Surrogate-model predictions

ML-estimated HSE run on monoclinic HfO2, Mo-Mn pair (MoHf–MnHf) finished: E_b for Mn_Hf^{×} + Mo_Hf^{••} → (Mn_Hf–Mo_Hf)^{••} (positive if bound) = 0.1 eV
ML-predicted HSE run on 4H-SiC, K-Al pair (K_i–Al_C) finished: E_b for p-type limit, E_F = E_v (positive if bound) = -0.2 eV